## BaTm2MgO5 (space group Pnma)
ML-r2SCAN+U results
remark: 4f levels left out
predicted rate of change of the minimum vertical gap with the natural logarithm of volume: 0.09 eV

## ZnCoPtO4 (space group Imma)
ML-r2SCAN+U results
predicted rate of change of the minimum vertical gap with the natural logarithm of volume: -0.64 eV